Machine-learning estimates, not calculations

| crystal | functional | remark | W_sep [J/m²] |
|---|---|---|---|
| Pmmn CuTe(001) on Imma SiB3(010) | ML-predicted r2SCAN+rVV10 | this method failed a lab check: work of separation | 0.65 |
| trigonal Ag2F(01-11) deposited on cubic Na2S(110) | ML-predicted r2SCAN+rVV10 | this method failed a lab check: work of separation | 1.23 |
| orthorhombic SrSi6N8(010) deposited on trigonal SrMg2Sb2(0001) | ML-predicted r2SCAN+rVV10 | - | 1.13 |
| Al3Sc(111) on NiSi(210) (MnP structure) | ML-predicted r2SCAN+rVV10 | this method has passed no lab check, and failed one on pairs that react | 2.65 |
| cubic ScS(100) deposited on hexagonal GaS(0001) | ML-predicted r2SCAN+rVV10 | this method failed a lab check: work of separation | 0.41 |
| Fm-3m TiC(100) on C2/m TaSb2(001) | ML-predicted r2SCAN+rVV10 | - | 2.48 |
| cubic YSb(100) deposited on tetragonal InBi(001) | ML-predicted r2SCAN+rVV10 | - | 0.47 |
| Pm-3m Fe4N(110) on C2/c BiO2(100) | ML-predicted r2SCAN+rVV10 | this method failed a lab check: work of separation | 2.77 |